Estimates, from a fitted model

# ML-estimated highest phonon frequency [cm⁻¹]; ML-estimated Debye temperature [K]; ML-estimated volume per atom [Å³]; ML-estimated bulk modulus [GPa]; ML-estimated thermal conductivity [W/mK]
Yb5In2Sb5.82Mg0.18 is 194, 184, 29.2, 54, 1.13
CsP4Sc2O16 is 1238, 474, 14.50, 51, 3.11
LuAsSe4 is 280, 191, 25.7, 38.6, 1.52
KPCO (space group P21/m) is 1972, 228, 20.8, 16.2, 2.26
Nb2S2F3 is 567, 327, 15.78, 69, 2.98
Ho0.98Tm0.02O3K3 is 508, 299, 20.0, 48.6, 1.68
Y7GdO12 is 618, 470, 14.98, 146, 6.1
barium aluminum sulfide (BaAlS14) is 605, 202, 26.3, 14.0, 0.88
NaPdN2O is 1375, 288, 13.96, 39.9, 4.87
Ho3LuB4O12 is 1298, 491, 11.17, 171, 3.96
potassium praseodymium bromide (K2PrBr5) is 177, 157, 32.8, 17.6, 0.58
AgAuC2 is 1576, 211, 15.86, 70, 11.4
europium manganese cobalt oxide (Eu2MnCoO6) is 623, 400, 11.21, 170, 2.97
Tl2MgTeO6 is 744, 325, 13.16, 106, 2.13
HoSiS3 is 564, 272, 21.8, 52, 1.61